Estimates from a network trained on simulations for possibly hypothetical materials (not calculations):

| Formula | Symmetry | Method | Birefringence at long wavelengths |
|---|---|---|---|
| Ca3AgCl8 | I4/mmm, No. 139 | ML-r²SCAN+rVV10 shifted to the HSE06 gap | 0.27 |